Estimated by a model fitted to DFT

When hafnium (0001) on yttrium orthovanadate (110) is calculated with surrogate r2SCAN+rVV10 (remark: this method failed a lab check: a work of adhesion's change between two substrates), the interfacial work of separation is 2.6 J/m².
When P63/mcm Mn5Ge3(10-10) on I-42d SiO2(001) is calculated with surrogate r2SCAN+rVV10 (remark: this method failed a lab check: work of separation), the interfacial work of separation is 1.6 J/m².
When B27-TiB (001)/rhombohedral HgIn (01-12) is calculated with surrogate r2SCAN+rVV10, the interfacial work of separation is 2.5 J/m².
We ran surrogate r2SCAN+rVV10 on rhombohedral PdCoO2 (01-15)/tetragonal dinickel boride (110) and found that its interfacial work of separation is 3.4 J/m².
When tetragonal AgLaOS (001)/rhombohedral copper indium oxide (11-20) is calculated with surrogate r2SCAN+rVV10, the interfacial work of separation is 1.2 J/m².
When body-centered tetragonal indium (101)/rhombohedral boron subphosphide (10-11) is calculated with surrogate r2SCAN+rVV10 (remark: this method failed a lab check: work of separation), the interfacial work of separation is 2.2 J/m².
We ran surrogate r2SCAN+rVV10 on tetragonal ditantalum boride (101)/cubic AuZn (110) and found that its interfacial work of separation is 3.4 J/m².
When I41md NbAs(001) on Im-3m V(100) is calculated with surrogate r2SCAN+rVV10, the interfacial work of separation is 4.7 J/m².